Estimates from a network trained on simulations for real and hypothetical materials (not calculations)

Calculations on Ti₃Nb₄AlVC₅ in R3̄m, No. 166 with ML-r2SCAN, quasi-harmonic to first order yield a mean linear thermal expansion at 300 K by r2SCAN of 6 10⁻⁶/K.

Calculations on S on V's site in Mg4V2O9 in P21 (in the growth that favours it most) with ML-r2SCAN with HSE06 band edges (remark: further charges may be stable) yield a formation energy with Fermi level in mid gap of 0.7 eV.

With ML-r2SCAN with HSE06 band edges, we obtain for a Fe dopant on a Mg site in MgGa₂SiN₄ in I4̄2m, No. 121 (remark: further charges may be stable) a transition level above valence band (+1/0) of 2.3 eV.

With ML-r2SCAN, we obtain for the dilute limit of Zr doping in body-centered cubic molybdenum a heat of solution from its element of -0.2 eV.

Calculations on MgZnGeSe4 in Cmmm with ML-r2SCAN+rVV10 yield a shear modulus of 24 GPa.

Calculations on P4/mbm YB4(100) on Fm-3m Rb2Se(111) with ML-r2SCAN+rVV10 (remark: this method failed a lab check) yield a work of separation of 1.1 J/m².

Calculations on Ca₂Ni₃RhP₄ in P4̄m2, No. 115 with ML-r2SCAN yield a shear modulus of 62 GPa.

Calculations on Zn7Ni8VO16 in R-3m with ML-HSE06 yield an estimated band gap of 1.4 eV.